KTa3O6(TeO3)2 (Pbcm), neutral O vacancy, O-rich / ML-DFT-r2SCAN / defect formation energy: 3.21 eV
monolayer SnSe on Sn(100) / ML-r2SCAN+rVV10 with HSE06 band edges (remark: this method failed a lab check) / electron barrier: 0.72 eV
cubic Ge₃Ni₁₂Ti (Im-3m, no. 229) / ML-DFT-PBEsol / predicted band gap: 0.00 eV
triclinic N₂SrZr (101) surface (P1, no. 1) / ML-DFT-r2SCAN / adsorption energy of H by r2SCAN: -0.81 eV
Ru3Pt on amorphous SiO2 / ML-DFT-r2SCAN (remark: a learned potential made the glass) / unrelaxed work of separation: 0.67 J/m²
monoclinic B₂LiMgN₄Y (001) surface (P2/m, no. 10) / ML-DFT-r2SCAN / surface energy: 0.83 J/m²
LuTa on a ZrO₂ substrate, with 7 interfacial O atoms per nm² / ML-DFT-r2SCAN (remark: a learned potential made the glass) / unrelaxed work of separation: 3.98 J/m²
WSi₂(101) [I4/mmm]/ScAlN₂(010) [Pmc2₁] [wurtzite (10-10)] / ML-r2SCAN+rVV10 (remark: this method failed a lab check) / work of separation: 2.32 J/m²
orthorhombic GaLa₅Sb₄ (010) surface (Immm, no. 71) / ML-r2SCAN+rVV10 / work function: 3.62 eV
ZnTe/In₀.₅Al₀.₅As₀.₅₆₂₅P₀.₄₃₇₅ interface grown on InAs(001) / ML-HSE06 + spin-orbit coupling (remark: this method failed a lab check) / electron barrier from the first layer into the second: -0.75 eV
rhombohedral Co₂MgSc₄Si (R-3m, no. 166) / ML-DFT-r2SCAN / shear modulus: 43.6 GPa
trigonal Al₃C₂In₂Nb (P3m1, no. 156) / ML-DFT-r2SCAN / plasma frequency: 5.15 eV